Machine-learning estimates, not calculations

Within ML-hybrid DFT (HSE06), a F interstitial paired with a substitutional S impurity at the O site in HfO2 (hafnium oxide) [No. 29] (remark: shallow levels aren't counted) is found to have a (-2/-3) level relative to the valence band maximum of 5.93 eV.
Within ML-hybrid DFT (HSE06), the O self-interstitial paired with a substitutional C impurity at the In site in bixbyite indium oxide (remark: shallow levels aren't counted) is found to have a (+2/+1) level relative to the valence band maximum of 0.81 eV.
Within ML-predicted hybrid DFT (HSE06), S on O's site next to interstitial Cl in rutile GeO2 [P42/mnm] (remark: shallow levels aren't counted) is found to have a (+3/+1) level relative to the valence band maximum of 0.7 eV.
Within ML-estimated hybrid DFT (HSE06), a Cr interstitial paired with a substitutional Ga impurity at the Si site in α-quartz silica (remark: shallow levels aren't counted) is found to have a (+1/0) level relative to the valence band maximum of 3.9 eV.
K on Al's site next to Li on Al's site in wurtzite AlN [P63mc] was studied in ML-predicted hybrid DFT (HSE06) (remark: shallow levels aren't counted), where its (-3/-4) level relative to the valence band maximum equals 3.39 eV.
Within ML-estimated hybrid DFT (HSE06), a substitutional W impurity at the Zr site paired with a substitutional Al impurity at the Zr site in monoclinic zirconia [No. 14] (remark: shallow levels aren't counted) is found to have a (0/-1) level relative to the valence band maximum of 3.8 eV.
Within ML-hybrid DFT (HSE06), a substitutional Y impurity at the Al site paired with a substitutional W impurity at the Al site in sapphire (alumina) (remark: shallow levels aren't counted) is found to have a (+2/+1) level relative to the valence band maximum of 3.41 eV.
Within surrogate hybrid DFT (HSE06), a C interstitial paired with a substitutional Ta impurity at the Ga site in wurtzite gallium nitride (remark: shallow levels aren't counted) is found to have a (+1/0) level relative to the valence band maximum of 2.43 eV.
Sn on La's site next to interstitial F in hexagonal La2O3 [P-3m1] was studied in ML-estimated hybrid DFT (HSE06) (remark: shallow levels aren't counted), where its (+2/+1) level relative to the valence band maximum equals 0.33 eV.
A Li interstitial paired with substitutional As in C (carbon) [No. 227] was studied in ML-estimated hybrid DFT (HSE06) (remark: shallow levels aren't counted), where its (+1/0) level relative to the valence band maximum equals 2.81 eV.
A Mn interstitial paired with substitutional C in silicon-I was studied in ML-estimated hybrid DFT (HSE06) (remark: shallow levels aren't counted), where its (+1/0) level relative to the valence band maximum equals 0.84 eV.
Within ML-estimated hybrid DFT (HSE06), Mo on B's site next to interstitial Cu in h-BN [P63/mmc] (remark: shallow levels aren't counted) is found to have a (+3/+2) level relative to the valence band maximum of 0.36 eV.